All values below are estimates from a machine-learned model of what the named method would give, not calculations or measurements. Some random noise has been added.

This section concerns Zr on the In sublattice paired with substitutional Sb on the As site at nearest-neighbour distance in In0.5Ga0.5As, with In and Ga in alternate (001) planes (the real alloy is mostly random), whose association energy (energy released on pairing, with all species neutral) in ML-HSE06 is about -0.2 eV.
Within the ML-HSE06 approximation, the pair dissociation energy (energy needed to split the neutral pair into isolated neutral defects) for Re occupying one Al site and Co at a site normally held by Al in adjacent positions in the wurtzite AlN lattice takes the value about 1.6 eV.
Next is As substituting for W in the first coordination shell of an extra W atom on the monolayer in monolayer WS2, where ML-HSE06 puts the neutral binding energy (referenced to the two isolated neutral defects, positive if pairing is favoured) at 3.11 eV.
ML-HSE06 | the nearest-neighbour configuration of the W_i defect and the V_O defect in BeO (P63mc) | neutral complex binding energy | 3.3 eV
The predicted pairing energy (isolated neutral defects minus neutral pair, positive if bound) for the first-neighbour pair formed by interstitial Cl and a single Zr interstitial in β-Ga2O3, using ML-HSE06, is about 3.56 eV.
Estimated association energy (energy released on pairing, with all species neutral) for a pair of adjacent defects in HfSiO4 (I41/amd) comprising the Ta_Si substitutional defect and a single Ge atom replacing Si (ML-HSE06): 0.6 eV.
The entry for an extra Au atom between lattice sites immediately neighbouring one As atom in place of a host N atom in BN (P63/mmc) records the ML-HSE06 neutral-pair binding energy as 1.2 eV.
In the case of the Si-on-O substitution and substitutional Te on the O site in adjacent positions in the HfO2 (Pca21) lattice, the complex binding energy (sum of the two neutral formation energies minus that of the neutral pair) from ML-HSE06 is 0.8 eV.
Evaluating the defect-defect binding energy for the Li_i defect directly beside Ni occupying one Cu site in Cu2O (remark: all defects neutral) with ML-HSE06 gives about 1.1 eV.
Result for one H atom in place of a host Sb atom as a nearest neighbour of Zn at an interstitial site in GaSb, ML-HSE06 level, neutral-pair binding energy (positive when the pair is more stable than its separate neutral parts): about 2.66 eV.
This section concerns an extra Pd atom between lattice sites adjacent to substitutional Si on the O site in La2O3 (P-3m1), whose neutral binding energy (referenced to the two isolated neutral defects, positive if pairing is favoured) in ML-HSE06 is 4.2 eV.
In the case of a single Cl adatom and the Mo adatom on neighbouring sites in monolayer MoS2, the pair binding strength (energy by which the neutral pair lies below its separate neutral constituents) from ML-HSE06 is about 3.40 eV.
At the ML-HSE06 level, the pair binding energy for the nearest-neighbour pair of Zr substituting for B and a single H interstitial in cubic BN (remark: all defects neutral) is about 0.92 eV.
The ML-HSE06 prediction for the pair binding energy of interstitial Zr in the first coordination shell of one Cl atom in an interstitial position in zinc-blende GaP (remark: all defects neutral) is 1.79 eV.
Applied to P on the W sublattice paired with one N atom in an interstitial position at nearest-neighbour distance in bulk 2H-WSe2, ML-HSE06 gives the association energy (energy released on pairing, with all species neutral) as about 1.3 eV.
Within ML-HSE06, the association energy (energy released on pairing, with all species neutral) for the first-neighbour pair formed by an extra Au atom between lattice sites and an extra Co atom between lattice sites in In2O3 comes to about 1.27 eV.
For reference, the ML-HSE06 pair binding energy (neutral charge states, negative if unbound) for the nearest-neighbour pair of the Pd interstitial and the Au_i defect in ZrSiO4 (I41/amd) is about 2.77 eV.
With the ML-HSE06 functional, the binding energy for zinc-blende CdTe containing a single Au interstitial and the Ga_Cd substitutional defect as nearest neighbours (remark: all defects neutral) works out to 0.68 eV.
